Learned estimates of DFT results for materials that may not exist (not simulated directly)

NiAlTeO₆ in P4₂nm, #102, neutral oxygen vacancy defect, oxygen-rich environment | ML-r2SCAN+U | defect formation enthalpy ΔH_f 1.76 eV
AlTe₃ in Cmcm, #63 | ML-r2SCAN+rVV10 | plasma energy ħω_p 5.48 eV
HoTm₆S₈ in Fm3̄m, #225 | ML-DFT-r2SCAN (remark: without LO-TO splitting) | ω_max(Γ) 330 cm-1
CsHTeOF₄ in P2₁, #4 | ML-DFT-r2SCAN | electronic contribution to the dielectric constant 2.31
Zr₈SiSe₃S₄ in R3̄m, #166 | ML-DFT-r2SCAN | plasma energy ħω_p 3.42 eV
Nb₇Ru₆B₈(101̄0) surface in P6/m, #175 | ML-DFT-r2SCAN | vacuum work function 4.28 eV
Pt₂Ge in I4/mmm, #139 | ML-DFT-r2SCAN | average linear thermal expansion coefficient at room temperature 9.8 ×10⁻⁶ K⁻¹
Hf₃Ru electrode on Al₂O₃ | ML-DFT-r2SCAN (remark: a learned potential made the glass) | work of adhesion W_ad for rigid separation 3.48 J/m²
SrNi₂Zn in R3̄m, #166 | ML-DFT-r2SCAN | predicted electronic band gap 0.00 eV
Rb₃Ag(SeO₄)₂ in P3̄m1, #164 | ML-DFT-r2SCAN | predicted electronic band gap 3.09 eV
amorphous SiO2/HfO2 with an oxide layer of 75% Ta and 25% Lu | ML-DFT-r2SCAN (remark: a learned potential made the glass; this method failed a lab check; the HfO2 is largely crystalline) | change in threshold voltage -0.084 V
Zn₂OSe in I4̄2d, #122 | ML-DFT-HSE06 | electronic contribution to the dielectric constant 5.47